Estimated by a model fitted to DFT

Formula, Theory, Remark, Work of separation [J m-2]
film of trigonal La2O2Se(0001) on cubic MnS(100), ML-estimated r2SCAN+rVV10, -, 1.08
film of rhombohedral SrZrN2(10-14) on orthorhombic CaSO4(010), ML-estimated r2SCAN+rVV10, -, 0.64
film of cubic Nb(110) on hexagonal ZnO(11-20), ML-estimated r2SCAN+rVV10, this method failed a lab check: work of separation, 2.8
Cmcm Nb2B3(010) on I4/mcm TlInTe2(110), ML-estimated r2SCAN+rVV10, this method failed a lab check: work of separation, 2.23
film of cubic Fe(100) on orthorhombic BeO2H2(011), ML-estimated r2SCAN+rVV10, this method failed a lab check: work of separation, 0.43
Pnma PtSi(101) on Cmcm Pd3S(001), ML-estimated r2SCAN+rVV10, -, 2.87
P63/mmc Nb2GaC(0001) on C2/m Pt3Si(110), ML-estimated r2SCAN+rVV10, -, 5.34
film of orthorhombic GdScO3(100) on tetragonal BaTiO3(110), ML-estimated r2SCAN+rVV10, -, 2.7
film of tetragonal Pb2ZrTiO6(110) [perovskite (100)] on cubic AlAs(110), ML-estimated r2SCAN+rVV10, -, 1.39
film of orthorhombic AlTaO4(010) on cubic OsSi(110), ML-estimated r2SCAN+rVV10, -, 1.48
film of cubic TiNiSn(110) on cubic GaSb(110), ML-estimated r2SCAN+rVV10, -, 2.48
film of tetragonal TiSb2(110) on orthorhombic Nb5B6(010), ML-estimated r2SCAN+rVV10, -, 2.9
film of orthorhombic SrSn(010) on tetragonal MoO2(100), ML-estimated r2SCAN+rVV10, -, 1.58
film of orthorhombic HfSi(001) on hexagonal Co(10-11), ML-estimated r2SCAN+rVV10, -, 3.45
film of cubic Ni3Ge(111) on rhombohedral LiCoO2(0001), ML-estimated r2SCAN+rVV10, this method failed a lab check: work of separation, 0.96
film of cubic BaSnO3(100) on tetragonal GeO2(100), ML-estimated r2SCAN+rVV10, -, 1.1